These calculated values have been blurred a little, so none is exact

formula  symmetry  system  theory  remark  result
Al2O3  C2/m  interstitial Ta atom, q = +5, θ-phase  approximate r2SCAN  r2SCAN's barrier changed by +0.77 eV from the smaller supercell to the larger, so it may not be converged in the cell's size; In r2SCAN a form with the displaced host atom further from the guest, or the host further rearranged, lies up to 0.3 eV below the lowest compact form; The r2SCAN search in 240 sites also met a path whose top is at only about 2.1 eV  migration barrier (along [0 1 0]) 2.06 eV
wurtzite GaN  -  As on the N site next to a P atom occupying a N site  approximate HSE06  -  charge-conserving binding energy for As_N(+1) + P_N(+1) → As_N–P_N(+2) 1.06 eV
β-Si3N4  -  germanium substituting for silicon next to a magnesium atom occupying a silicon site  approximate HSE06  Ge_Si–Mg_Si(-2) is lower with its parts further apart  pair binding energy at total charge -2 0.05 eV
AlN  -  Ca(Al) diffusing via V(Al) [-4], wurtzite  approximate HSE06  The guest and the vacancy have formal charges of one sign, so they may repel, and be kept together only by the definition  hopping barrier for long-range diffusion (within the (0 0 1) plane) 2.05 eV
rutile SnO2  -  nearest-neighbour configuration of one N atom in place of a host O atom and N occupying one O site  approximate HSE06  N_O(+5) can rearrange into a lower defect; N_O(+5) may not be converged; the host may rearrange around N_O(+5)  complex binding energy with E_F at the valence band's top -1.36 eV
InGaZnO4  P2/m  O vacancy paired with interstitial H, an ordered alloy  approximate HSE06  -  defect-pair binding energy for v_O(0) + H_i(+1) → v_O–H_i(+1) 1.06 eV
wurtzite ZnO  P63mc  nearest-neighbor pair of In substituting for Zn and a Cl atom occupying an O site  approximate HSE06  -  complex binding energy for total charge +2 -0.96 eV
α-quartz SiO2  -  C_O-C_Si pair  approximate HSE06  C_O–C_Si(-2) has rearranged away from the named sites  energy of the 0/-2 transition above the valence band top 6.48 eV